Throughout this document, values are a machine-learned model's estimates of what the named functional would produce, not calculations or measurements. Some random noise has been added.

Method: surrogate r2SCAN+rVV10; property: interfacial work of separation; structure: the CuPd(110)/ZnGa2O4(001) boundary decorated with 1/3 ML of Al (remark: this method failed a lab check: a work of adhesion's change between two substrates); value: 2.4 J/m².
Turning to LaOBr(001) covered first with Cl at a coverage of 0.17 ML and then with Cd(0001) (remark: this method failed a lab check: a work of adhesion's change between two substrates), the surrogate r2SCAN+rVV10 relaxed film-substrate work of separation amounts to 0.39 J/m².
Entry for one Be atom in place of a host Si atom at an interface site in the Pt7Cu (relaxed from COD 9017665)/Si(110) stack (remark: an idealized interface): surrogate DFT-r2SCAN interfacial segregation energy = -1.72 eV.
Entry for a Zn–Br defect pair (Zn_Ge–Br_Si) in zinc blende SiGe (ordered mixed crystal): surrogate DFT-HSE06 binding energy (positive = bound) for neutral defects = 2.40 eV.
If surrogate DFT-HSE06 is used for the vacancy-centred NPV cluster in diamond-cubic Ge (Fd-3m), the resulting total binding energy (neutral cluster relative to all its separate neutral parts, positive if bound) is 3.4 eV.
The surrogate r2SCAN+rVV10 result for the interfacial work of separation (both surfaces relaxed, impurity retained by the one that binds it more strongly) of the Ir(111)/tetragonal zirconia-type HfO2(101) interface with F at a dose of 6.7e14 cm^-2 (remark: this method failed a lab check: a work of adhesion's change between two substrates) is about 1.69 J/m².
Within the surrogate DFT-r2SCAN approximation, the segregation energy (minimum dopant energy over interface sites minus its energy within the semiconductor) for the Cl interstitial at the interface of Ge(111) with an overlayer of CoSi (FeSi type) (remark: an idealized interface) takes the value -2.8 eV.
Modelling TaN-terminated Ta2N(-12-11) coated with Sb(0001), with 1.86 ML of H at the boundary (remark: not checked against measurements) with surrogate DFT-r2SCAN, one finds that the relaxed adhesion energy (work per area to split the interface, minimized over which surface keeps the impurity) is 0.21 J/m².
Surrogate DFT-HSE06 predicts the binding energy of the complex (energy cost of separating the pair) for neutral pair from neutral constituents for N_i-S_Si in diamond cubic silicon (Fd-3m) to be 1.2 eV.
Next is the In_{N}–Al_{i} pair in sinoite (N2OSi2), where surrogate DFT-HSE06 puts the pairing energy for neutral pair from neutral constituents (energy cost of separating the pair) at about 3.5 eV.
